Estimates for ideal, clean interfaces

[surrogate r2SCAN+rVV10] cubic trivanadium silicide (100) on a L12 CuAu3 (111) substrate: W_sep = 3.17 J/m2
[surrogate r2SCAN+rVV10] Fm-3m Co2FeAl(100) on I4/mcm Mo2B(001): W_sep = 5.52 J/m2
[surrogate r2SCAN+rVV10] hexagonal SrPd5 (11-21) on a rhombohedral RbLaSe2 (0001) substrate (remark: this method failed a lab check: work of separation): W_sep = 0.47 J/m2
[surrogate r2SCAN+rVV10] fcc copper (100) on a CrB-type tantalum monoboride (111) substrate: W_sep = 3.69 J/m2
[surrogate r2SCAN+rVV10] antimony (0001) on rutile-structured iridium oxide (110) (remark: this method has passed no lab check, and failed one on pairs that react): W_sep = 1.23 J/m2
[surrogate r2SCAN+rVV10] pyrochlore gadolinium titanate (100) on a cubic cesium hydride (100) substrate: W_sep = 0.67 J/m2
[surrogate r2SCAN+rVV10] P6/mmm TiB2(0001) on P63/mmc NiAs(10-11): W_sep = 4.72 J/m2
[surrogate r2SCAN+rVV10] rock-salt terbium monotelluride (100) on a cubic hafnium nitride (100) substrate: W_sep = 1.18 J/m2
[surrogate r2SCAN+rVV10] fcc silver (111) on a hexagonal aluminum nitride (11-20) substrate (remark: this method failed a lab check: work of separation): W_sep = 1.15 J/m2
[surrogate r2SCAN+rVV10] tetragonal Ti5Se4 (100) on a CrB-type tantalum monoboride (010) substrate: W_sep = 2.27 J/m2
[surrogate r2SCAN+rVV10] fcc actinium (100) on a fcc aluminum (110) substrate: W_sep = 2.16 J/m2
[surrogate r2SCAN+rVV10] lanthanum (111) on wolframite-structured zinc tungstate (010) (remark: this method failed a lab check: a work of adhesion's change between two substrates): W_sep = 1.84 J/m2
[surrogate r2SCAN+rVV10] orthorhombic chrome carbide (001) on a ZrSi2-type hafnium digermanide (021) substrate: W_sep = 3.26 J/m2
[surrogate r2SCAN+rVV10] rhombohedral sodium lutetium sulfide (10-14) on a cubic sodium chloride (100) substrate: W_sep = 0.77 J/m2
[surrogate r2SCAN+rVV10] P4/mmm TiAl(101) on P63mc Ru7B3(0001): W_sep = 5.34 J/m2
[surrogate r2SCAN+rVV10] orthorhombic Zr3AlN (010) on a cementite-type Cr3C (010) substrate: W_sep = 4.99 J/m2
[surrogate r2SCAN+rVV10] hexagonal chromium aluminum carbide (0001) on a rhombohedral nickel carbide (01-12) substrate: W_sep = 4.94 J/m2
[surrogate r2SCAN+rVV10] orthorhombic lanthanum ferrite (100) on an antiperovskite K3OI (100) substrate: W_sep = 1.35 J/m2
[surrogate r2SCAN+rVV10] cubic TbHg (100) on a trigonal zirconium disulfide (0001) substrate (remark: this method failed a lab check: work of separation): W_sep = 2.65 J/m2
[surrogate r2SCAN+rVV10] tetragonal Hf3Te2 (001) on a hafnium oxide (001) [Pbca] substrate (remark: this method failed a lab check: work of separation): W_sep = 0.43 J/m2
[surrogate r2SCAN+rVV10] tetragonal copper dialuminide (211) on a hexagonal rhenium (0001) substrate: W_sep = 4.23 J/m2
[surrogate r2SCAN+rVV10] cobalt aluminide (110) on wurtzite-structured gallium nitride (10−10) (remark: this method failed its lab check): W_sep = 2.22 J/m2
[surrogate r2SCAN+rVV10] I41md TaAs(001) on Ibam Ba2ZnBi2(010) (remark: this method failed a lab check: work of separation): W_sep = 1.58 J/m2
[surrogate r2SCAN+rVV10] cubic neodymium hexaboride (111) on a rhombohedral zinc metatitanate (0001) substrate (remark: this method failed a lab check: work of separation): W_sep = 1.22 J/m2